Zr2AuP (#166); ML-r2SCAN meta-GGA; reflectance at a wavelength of 650 nm 51.2 %
CaTi2Au6 (P6/mmm); ML-r2SCAN meta-GGA; reflectance at a wavelength of 650 nm 55.4 %
ZrZn7Si3P6Au6 (#147); ML-r2SCAN meta-GGA; reflectance at a wavelength of 650 nm 46.3 %
MgZnSi4Rh8 (P-4m2); ML-r2SCAN meta-GGA; reflectance at a wavelength of 650 nm 53.4 %